Surrogate-model predictions

| crystal | theory | W_sep [J/m²] |
|---|---|---|
| tetragonal MnPd(101) deposited on orthorhombic FeB(001) | surrogate r2SCAN+rVV10 | 3.15 |
| cubic TmIn3(110) deposited on tetragonal Zr2Ni(110) | surrogate r2SCAN+rVV10 | 3.01 |